# Predictions of a model fitted to DFT for materials that may not exist

| crystal | space group | system | theory | electron work function [eV] |
|---|---|---|---|---|
| Au3 Ca4 Gd2(20-1) slab | Cm, No. 8 | - | ML-r2SCAN+rVV10 | 2.95 |
| Sr4In | Pbcm | (001) surface | ML-DFT-r2SCAN | 2.55 |
| Cu4 Si2 Y1(103) slab | P4<sub>2</sub>/mnm, No. 136 | - | ML-DFT-r2SCAN | 4.14 |
| Co1 Hf3 Pd2 S2(110) slab | Ibam, No. 72 | - | ML-DFT-r2SCAN | 3.93 |
| P3 Se2(0001) slab | R-3m, No. 166 | - | ML-r2SCAN+rVV10 | 5.19 |
| B2 Ge1 Hf5(102) slab | I4/mcm, No. 140 | - | ML-DFT-r2SCAN | 3.78 |
| Ca1 Hf1 Sn2(001) slab | P4/mmm, No. 123 | - | ML-DFT-r2SCAN | 2.44 |
| Y3Ir2In4 | P-6 | (12-31) surface | ML-DFT-r2SCAN | 3.81 |